ML-DFT (r2SCAN) predicts that an amorphous SiO2/HfO2 gate stack with 75% Cs–25% V oxide dipole layer (remark: a learned potential made the glass; this method failed a lab check; the HfO2 is largely crystalline) has a V_t shift of -1.718 V.

ML-r²SCAN+rVV10 gives amorphous Zn0.59Mg0.24Ga0.17O1.08 (remark: a learned potential made the glass) an energy of formation from the elements of -1.92 eV/atom.

ML-hybrid DFT (HSE06) predicts that NaTlTe2 in I-42d has a predicted band gap of 1.23 eV.

ML-r²SCAN+rVV10 gives a ζ-Fe2N-type W2C (101)/chalcopyrite AgAlTe2 (101) stack (remark: this method failed a lab check) a W_sep of 2.22 J/m^2.